Approximate values: calculated results with some random noise added.

The approximate DFT-r2SCAN data give the E_f^vac for vacancy-assisted diffusion of substitutional Nb on Ag sites in fcc silver (Fm-3m, No. 225) as 0.9 eV.
Going by approximate DFT-HSE06, the pairing energy (energy released on pairing) for neutral pair from neutral constituents for a defect pair of Ga incorporated on the Al sublattice and Y incorporated on the Al sublattice in α-alumina should be about -0.32 eV.
As for perovskite YScO3(100) deposited on cubic GaN(110), the conduction band lineup (YScO3 measured from GaN) with approximate r2SCAN+rVV10 with HSE06 band edges comes out at 2.27 eV.
Density functional theory with approximate HSE06 + SOC puts the conduction band lineup (AlAs0.9375Sb0.0625 measured from Zn0.4375Mg0.5625S0.5625Se0.4375) for Zn0.4375Mg0.5625S0.5625Se0.4375/AlAs0.9375Sb0.0625 on GaAs(110) (remark: this method failed a lab check: barrier for electrons) at 0.06 eV.
When Si(111) covered by Sc5Si3, with B segregated at the interface (remark: this method failed its lab check) is treated with approximate r2SCAN with HSE06 band edges, the n-type barrier height is about 0.20 eV.
For the energy change on moving the impurity from the interior of In0.5Ga0.5As to the interior of In0.5Al0.5As of substitutional Cd on the Al, Ga or In site at the In0.5Al0.5As/In0.5Ga0.5As(001) heterointerface (incorporated dose: 1.44x10^14 at/cm2), approximate DFT-HSE06 yields 0.05 eV.
Question: For Ag migration by the interstitial mechanism in Si2N2O (Cmc21, orthorhombic, charge 0, unpaired electrons: 1), what is the barrier to migration in the [0 0 1] direction in approximate DFT-HSE06? Answer: 0.59 eV.
In the case of substitutional Pb on the Si site at the GaP/Si(001) interface (incorporated dose: 0.84x10^14 at/cm2), the E(impurity at interface) − E(impurity in bulk Si) from approximate DFT-r2SCAN is -0.12 eV.
What does approximate DFT-r2SCAN give for the donor level (+1/0) above Ev of a defect pair of Al incorporated on the B sublattice and a N-on-B antisite in h-boron nitride? about 1.09 eV.
Approximate DFT-r2SCAN puts the energy of segregation to the interface from within GaAs for Sb substituting for As at the Al0.5Ga0.5As/GaAs(001) heterointerface (incorporated dose: 0.78x10^14 at/cm2) at 0.0 eV.
The pairing energy (energy released on pairing) for neutral pair from neutral constituents obtained with approximate DFT-HSE06 for Al on Ge's site next to P on Ge's site in α-quartz GeO2 (P3121) is about 5.1 eV.
System: a bilayer with CF on top of BiTeBr; functional: approximate r2SCAN+rVV10 with HSE06 band edges; conduction band lineup (CF measured from BiTeBr): about 1.9 eV.
Turning to a N vacancy in sinoite (disilicon dinitride oxide) (remark: v_N(0) can rearrange into a lower defect; v_N can rearrange into a lower defect), the approximate DFT-HSE06 donor level (+1/0) above Ev amounts to 3.04 eV.
Applied to Zn diffusing interstitially in hexagonal boron nitride (P6_3/mmc, No. 194, neutral), approximate DFT-r2SCAN gives the Em in the (0 0 1) plane as about 0.0 eV.
Estimated metastable donor level (+1/0) below Ec for a defect pair of Sc incorporated on the Al sublattice and the H interstitial in wurtzite aluminum nitride (P6_3mc, No. 186) (approximate DFT-HSE06): 1.37 eV.
